Learned estimates of DFT results for known or invented materials (not simulated directly)

Zr<sub>3</sub>Sc<sub>21</sub>Zn<sub>18</sub>Co<sub>2</sub>Rh (Cmmm) by ML-r2SCAN meta-GGA → shear modulus μ 48.2 GPa
SrZnF<sub>4</sub> (I4<sub>1</sub>/a), Li substitutional on Sr by ML-HSE06 hybrid DFT (remark: further charges may be stable) → (1−/0) thermodynamic transition level above the valence band edge 0.96 eV